Output of a DFT surrogate for real and hypothetical materials.

Formula; Symmetry; System; Method; Remark; Result
K(110) on BaO-ended BaZrO3(001) (cubic perovskite structure); -; -; ML-r²SCAN+rVV10 with HSE06 band edges; -; electron barrier 0.77 eV
Na3Tm2InSe6; C2/m; Sn on In's site; ML-DD-RSH-CAM; "further charges may be stable; 4f levels left out"; transition level above valence band (0/-1) 1.68 eV